Approximate values from a learned model for materials that may not exist (not first-principles results)

compound & space group & case & method & remark & result \\
\hline
(101)-oriented orthorhombic mercury arsenide HgAs$_4$ surface & P2$_1$2$_1$2$_1$, no. 19 & from the bulk band edges & ML-HSE06 hybrid DFT & - & ionization potential (IP) 4.9 eV \\
(100)-oriented orthorhombic rubidium manganese oxide Rb$_2$MnO$_2$ surface & Ibam, no. 72 & - & ML-r²SCAN+rVV10 & - & surface energy per unit area 0.4 J m⁻² \\
monoclinic cesium rubidium thallium chloride Cs$_2$RbTlCl$_4$ & P2/m, no. 10 & - & ML-HSE06 hybrid DFT & - & estimated E$_g$ 5.0 eV \\
zirconium oxysulfide (110)/sodium lutetium sulfide (10$\bar{1}$4) stack & - & - & ML-r²SCAN+rVV10 & this method failed a lab check & W$_{sep}$ 0.9 J m⁻² \\
zirconium nitride/AlGaAs$_2$ (001) metal-semiconductor junction & - & - & ML-r2SCAN meta-GGA & - & interface energy E$_{int}$ 1.3 J m⁻² \\
amorphous Si$_{0.58}$Al$_{0.16}$B$_{0.15}$Sn$_{0.11}$O$_{1.85}$ & - & - & ML-r²SCAN+rVV10 & a learned potential made the glass & per-atom formation energy -2.8 eV atom⁻¹ \\
monoclinic V$_3$MoRu intermetallic & C2/m, no. 12 & (20$\bar{1}$) surface & ML-r2SCAN meta-GGA & - & surface energy per unit area 3.3 J m⁻² \\
TiSnO3 & P21/m & Sb on Sn's site, in the growth that favours it most & ML-r²SCAN+rVV10 with HSE06 band edges & further charges may be stable & midgap formation energy 0.6 eV \\
amorphous Co-B (10 at.% B, balance Co) & - & - & ML-r2SCAN meta-GGA & a learned potential made the glass & per-atom formation energy 0.1 eV atom⁻¹ \\
Mg2Cd2Te3Se & P-4m2 & - & ML-r²SCAN+rVV10 & without LO-TO splitting & ω$_{max}$(Γ) 278 cm^-1 \\
Lu2O & Fd-3m & - & ML-r2SCAN meta-GGA & - & ΔH$_f$ -2.0 eV atom⁻¹ \\
La4GdO7 & R-3m & - & ML-r2SCAN meta-GGA & - & shear modulus 43 GPa \\
monoclinic V$_2$Pd$_3$Pt$_4$ intermetallic & C2/m, no. 12 & - & ML-r2SCAN meta-GGA & - & ω$_p$ 2.8 eV \\
orthorhombic BaBi$_2$ intermetallic & Cmcm, no. 63 & (131) surface & ML-r²SCAN+rVV10 & - & E$_{vac}$ − E$_F$ 3.4 eV \\
trigonal magnesium zinc oxide Mg$_2$ZnO$_3$ & P$\bar{3}$m1, no. 164 & Li at the Zn position, in the growth that favours it most & ML-r²SCAN with HSE06 band edges & further charges may be stable & midgap formation energy -0.7 eV \\
monoclinic vanadium cobalt tin telluride VCo$_4$Sn$_2$Te$_{10}$ & C2/m, no. 12 & - & ML-r2SCAN meta-GGA & - & shear modulus 31 GPa \\
Zn3Ti2O7 & Cmc21 & - & ML-r2SCAN meta-GGA & - & hole effective mass m$_p$* 3.2 m_e \\
tetragonal BNTi$_2$ & P4/mmm, no. 123 & B_N + N_B antisite pair, charge: 0 & ML-r2SCAN meta-GGA & - & formation energy of a pair of neighbouring anti-site defects 0.7 eV \\
tetragonal AlFe$_2$GaK$_2$Na$_2$O$_8$ & I$\bar{4}$, no. 82 & - & ML-r2SCAN meta-GGA & - & low-frequency dielectric constant 9 \\
Al$_x$Ga$_{1-x}$As (x = 0.625)/AlAs$_{1-x}$P$_x$ (x = 0.0625) heterojunction on Ge(001) & - & - & ML-HSE06 with spin–orbit coupling & this method failed a lab check & E$_c$(AlAs$_{0.9375}$P$_{0.0625}$) - E$_c$(Al$_{0.625}$Ga$_{0.375}$As) -0.2 eV \\
Mo3Pt2N2 & P63/mmc & - & ML-r2SCAN meta-GGA & - & shear modulus 128 GPa \\
MgZn3Se4 & I-42m & Zn on Se's site & ML-DD-RSH-CAM & further charges may be stable & acceptor ionization energy (0/−) 3.0 eV \\
(001)-oriented tetragonal Ba$_7$NaO$_{16}$ surface & I4mm, no. 107 & - & ML-r2SCAN meta-GGA & - & E$_{vac}$ − E$_F$ 4.2 eV \\
amorphous Ti$_{0.44}$La$_{0.4}$Zr$_{0.09}$Ta$_{0.07}$O$_{1.84}$ & - & - & ML-r²SCAN with HSE06's shift & a learned potential made the glass; this method failed a lab check & estimated Tauc-plot optical bandgap 4.5 eV \\
In3Al5O12 & Ia-3d & interstitial Ag & an ML model of the study of a defect (r²SCAN, against HSE06's band edges) & further charges may be stable & ΔE$_f$ of the defect at midgap under optimal growth conditions for its formation 4.6 eV \\
Mg3NiO4 & I4/mmm & (100) surface & an ML model of the study of adsorption in HSE06+D4 (starting from r²SCAN's structures) & - & adsorption energy E$_{ads}$ of NH$_3$ calculated using HSE06 with the D4 dispersion correction -0.7 eV \\
amorphous SiO2/HfO2 with an oxide layer of 75% Pb and 25% Sr & - & - & ML-r2SCAN meta-GGA & a learned potential made the glass; this method failed a lab check; the HfO2 is largely crystalline & ΔV$_{th}$ -1.01 V \\
cubic CaCuBi intermetallic & F$\bar{4}$3m, no. 216 & - & ML-DFT (PBEsol) & - & shear modulus 35 GPa \\
Tl in Pt at 650 K & - & - & ML-r2SCAN meta-GGA & - & Gibbs energy of GB segregation -0.4 eV \\
(12$\bar{3}$2)-oriented rhombohedral Ag$_2$Ba$_2$PdSb$_3$Si$_4$ surface & R3, no. 146 & - & ML-r²SCAN+rVV10 & - & E$_{vac}$ − E$_F$ 4.0 eV \\
spinel Hf$_3$N$_4$ & - & at 300 K & ML-r2SCAN meta-GGA & - & isotope-pure lattice thermal conductivity (LTC) 13 W m-1 K-1 \\
AlSiAsSe & P3m1 & - & ML-G0W0 with spin-orbit coupling & - & estimated E$_g$ 1.9 eV \\